Estimates for ideal, clean interfaces

surrogate r²SCAN+rVV10 gives 4H SiC(11-20)/MgTiO3(01-12) a work of separation (WoS) of 2.96 J m⁻².
surrogate r²SCAN+rVV10 predicts that cubic C(100)/TlSbTe2(10-14) has a work of separation (WoS) of 1.9 J m⁻².
surrogate r²SCAN+rVV10 gives Zn(0001)/Co2Si(101) a work of separation (WoS) of 3.13 J m⁻².
surrogate r²SCAN+rVV10 predicts that Mo5Ge3(110)/Nb3Al2C(110) has a work of separation (WoS) of 4.15 J m⁻².
surrogate r²SCAN+rVV10 predicts that YRh2(111)/K2Se(111) (remark: this method failed a lab check: work of separation) has a work of separation (WoS) of 1.29 J m⁻².
surrogate r²SCAN+rVV10 predicts that Nb2B3(010)/Sr2Nb5O9(001) has a work of separation (WoS) of 2.14 J m⁻².
surrogate r²SCAN+rVV10 gives NbAs(103)/LaCuOS(001) (remark: this method failed a lab check: work of separation) a work of separation (WoS) of 1.38 J m⁻².
surrogate r²SCAN+rVV10 gives I41/a BaWO4(112) on F-43m AlP(100) a work of separation (WoS) of 1.22 J m⁻².